Machine-learning estimates, not calculations

formula; theory; remark; W_sep [J m⁻²]
FePt (101)/TbMg (110) stack; estimated r2SCAN+rVV10; -; 3.18
Fm-3m Al(100) on Fm-3m Pt(110); estimated r2SCAN+rVV10; -; 5.36
RbCl (100)/CaMoO4 (001) stack; estimated r2SCAN+rVV10; -; 0.31
I41md NbAs(001) on Pbcn V2C(111); estimated r2SCAN+rVV10; -; 4.49
Nb (110) on a TaN-terminated Ta2N (10−11) substrate; estimated r2SCAN+rVV10; this method has passed no lab check, and failed one on pairs that react; 3.52
Be (0001)/Hf2S (10-10) stack; estimated r2SCAN+rVV10; -; 2.25
LaH2 (111)/KYS2 (0001) stack; estimated r2SCAN+rVV10; this method failed a lab check: work of separation; 0.23
W (110) on a Zr-terminated ZrB2 (0001) substrate; estimated r2SCAN+rVV10; this method has passed no lab check, and failed one on pairs that react; 4.96
AuSn4 (001)/VTc (111) stack; estimated r2SCAN+rVV10; -; 3.32
Sc2C (01-11)/TaNi2 (112) stack; estimated r2SCAN+rVV10; -; 3.59
Sc5Ge3 (10-10)/KMgH3 (110) stack; estimated r2SCAN+rVV10; this method failed a lab check: work of separation; 1.84
TiAl (101) on a LiF (001) substrate; estimated r2SCAN+rVV10; this method failed a lab check: a work of adhesion's change between two substrates; 0.36